Compound, Method, Remark, Φ_Bp [eV]
"NbB2 (11-20) on Sr2Si (001), fit 2", ML-r²SCAN+rVV10 with HSE06 band edges, this method failed a lab check, 0.41
LaB6 (111) on CaAgAs (10-10), ML-r²SCAN+rVV10 with HSE06 band edges, this method failed a lab check, -0.06
I4/mmm NbGa3(001) on R-3m LaCuO2(01-12), ML-r²SCAN+rVV10 with HSE06 band edges, this method failed a lab check, 2.56
TiRu (110) on ZnAs2 (100), ML-r²SCAN+rVV10 with HSE06 band edges, this method failed a lab check, 0.44
CoGa3 (001) on AlGaN2 (100) [wurtzite (11-20)], ML-r²SCAN+rVV10 with HSE06 band edges, this method failed a lab check, 2.48
P-6m2 TaN(10-10) on Pa-3 MgSe2(100), ML-r²SCAN+rVV10 with HSE06 band edges, this method failed a lab check, 0.60
Fm-3m TiN(100) on Fm-3m LiCl(100), ML-r²SCAN+rVV10 with HSE06 band edges, this method failed a lab check, 5.06
"Pt (100) on AgGaSe2 (110), fit 2", ML-r²SCAN+rVV10 with HSE06 band edges, this method failed a lab check, 1.11
Fm-3m Ag(110) on F-43m ZnTe(110), ML-r²SCAN+rVV10 with HSE06 band edges, this method failed a lab check, 0.79
PtCoO2 (0001) on Cu2GeS3 (010), ML-r²SCAN+rVV10 with HSE06 band edges, this method failed a lab check, 0.82
Im-3m Mo(111) on Cc Ga2Se3(010), ML-r²SCAN+rVV10 with HSE06 band edges, this method failed a lab check, 1.18
IrSi (011) on La2Hf2O7 (110), ML-r²SCAN+rVV10 with HSE06 band edges, this method failed a lab check, 3.73
Mg (10-10) on In2Si2O7 (010), ML-r²SCAN+rVV10 with HSE06 band edges, this method failed a lab check, 4.35
NbP (001) on HgCdO2 (010), ML-r²SCAN+rVV10 with HSE06 band edges, this method failed a lab check, 1.85
MgAg (110) on Ba3As2O8 (0001), ML-r²SCAN+rVV10 with HSE06 band edges, this method failed a lab check, 4.84
Ti (0001) on Sb2Te3 (0001), ML-r²SCAN+rVV10 with HSE06 band edges, this method failed a lab check, 0.40